Machine-learning estimates, not calculations

HfW2 (111) on Pr2O2S (0001) / estimated r2SCAN+rVV10 (remark: this method failed a lab check: work of separation) / work of separation W_sep: 1.97 J/m^2
interface between Ni (001) and WSi-ended W5Si3-structured W5Si3 (110) / estimated r2SCAN+rVV10 (remark: this method has passed no lab check, and failed one on pairs that react) / work of separation W_sep: 4.97 J/m^2
Fe (100) on CuAl (10-1) / estimated r2SCAN+rVV10 / work of separation W_sep: 3.92 J/m^2
interface between Li (110) and TiAl-ended antiperovskite-structured Ti3AlN (111) / estimated r2SCAN+rVV10 (remark: this method has passed no lab check, and failed one on pairs that react) / work of separation W_sep: 1.85 J/m^2
Ti5Al2C3 (0001) on Cu2HgSiTe4 (103) / estimated r2SCAN+rVV10 (remark: this method failed a lab check: work of separation) / work of separation W_sep: 3.02 J/m^2
CdF2 (110) on ZnF2 (100) / estimated r2SCAN+rVV10 / work of separation W_sep: 0.74 J/m^2
Ru (10-10) on Rb2PtCl6 (111) / estimated r2SCAN+rVV10 (remark: this method failed a lab check: work of separation) / work of separation W_sep: 1.07 J/m^2
P6/mmm MgB2(10-11) on P42/mnm CoGa3(111) / estimated r2SCAN+rVV10 / work of separation W_sep: 1.95 J/m^2